The numbers that follow are not calculations or measurements: all are machine-learned estimates of what the specified method would give. Some random noise has been added.

At the surrogate r2SCAN level, the bulk-to-interface segregation energy for S at a site normally held by Si at the buried interface of Pt2Ga3 (relaxed from COD 7221119)-covered Si(111) (remark: an idealized interface) is -1.44 eV.
Evaluating the interface segregation energy (lowest-energy interface site minus semiconductor bulk site) for the P-on-Si substitution at the TiIr/Si(001) interface (remark: an idealized interface) with surrogate r2SCAN gives -0.5 eV.
With surrogate r2SCAN, the segregation energy (best interface site versus semiconductor bulk, negative values favour pile-up) for the In-on-Si substitution at the junction of Ti2Pd3 and Si(001) (remark: an idealized interface) is about -1.3 eV.
Density functional theory with surrogate r2SCAN puts the dopant segregation energy (positive if the dopant prefers the semiconductor interior to every interface site) for Bi on the Si sublattice sitting between the LaSn3 (relaxed from COD 5910073) film and the Si(110) surface (remark: an idealized interface) at about -2.3 eV.
Estimated interface segregation energy (referenced to the dopant inside the semiconductor, negative if the best interface site attracts it) for the B_i defect at the interface of amorphous Zr0.7La0.3O1.85 on Si(001) (remark: an idealized interface; a learned potential made the glass) (surrogate r2SCAN): -2.20 eV.
Checked the surrogate r2SCAN interfacial dopant segregation energy for Li at an interstitial site at the interface of SiGe(110) with an overlayer of Tm (remark: an idealized interface) and got -0.8 eV.
Estimated segregation energy (negative when the best interface site is more stable than a site inside the semiconductor) for Ga substituting for Si sitting between the TaPt2 film and the Si(001) surface (remark: an idealized interface) (surrogate r2SCAN): -1.1 eV.
Q: What is the surrogate r2SCAN segregation energy for a single Fe interstitial at the interface between Cd (hcp) and Si(001) (remark: an idealized interface)? A: -0.03 eV.
What does surrogate r2SCAN give for the solute segregation energy (energy with the dopant at its preferred interface site less that with it in the semiconductor) of Co at an interstitial site in the interfacial region of NbS/Si(001) (remark: an idealized interface)? about -2.18 eV.
The table lists the surrogate r2SCAN interface segregation energy (lowest-energy interface site minus semiconductor bulk site) for one Co atom in an interstitial position at the IrSi/Si(110) interface (remark: an idealized interface) as -1.6 eV.
Evaluating the segregation energy per atom (most stable interface position minus a position inside the semiconductor) for a single C interstitial placed at the amorphous Lu0.8Ti0.2O1.6-on-Si(001) interface (remark: an idealized interface; a learned potential made the glass) with surrogate r2SCAN gives about -0.7 eV.
